Surrogate-model predictions

{"compound": "β-Si3N4", "system": "1NN complex of one Sn atom in place of a host Si atom with Zn occupying one Si site", "method": "surrogate HSE06", "binding energy (positive if they attract) (Sn_Si(0) + Zn_Si(-1) → Sn_Si–Zn_Si(-1)) [eV]": 0.09}
{"compound": "polar orthorhombic HfO2", "system": "Be on Hf's site next to Ti on Hf's site", "method": "ML-estimated HSE06", "remark": "shallow levels aren't counted", "charge transition level (-3/-4) below the conduction band minimum [eV]": 0.62}
{"compound": "bixbyite In2O3", "system": "one N atom in an interstitial position and the H_i defect on neighbouring sites", "method": "estimated HSE06", "binding energy (positive if they attract) (between neutral defects) [eV]": 1.82}
{"compound": "wurtzite GaN", "system": "vacancy on the gallium site beside antimony substituting for gallium", "method": "surrogate HSE06", "remark": "shallow levels aren't counted", "(+2/+1) level measured from the valence band maximum [eV]": 0.5}